Estimates, from a fitted model

# ML-estimated melting temperature T_m [kelvins]; ML-estimated atomic volume [Å³]; ML-estimated Vickers hardness [GPa]; ML-estimated thermal conductivity k [W/(m K)]
Sm$_{3}$Tl$_{5}$ = 1400 27 1.38 12.6
Y$_{3}$Sn = 1900 29 1.92 5.6
Rb$_{2}$Si(LaS$_{3}$)$_{2}$ = 1400 28 2.19 0.78
Cd$_{2}$SnSe$_{4}$ = 1100 28 1.51 1.41
PdCl$_{4}$ [Cmmm, No. 65] = 390 24 1.22 3.44
GaCl6I = 360 30 0.99 0.91
Nb$_{2}$Fe$_{3}$Sb$_{3}$Cl$_{28}$ = 500 27 1.28 0.86
LaZr$_{2}$ = 1500 28 1.39 9.8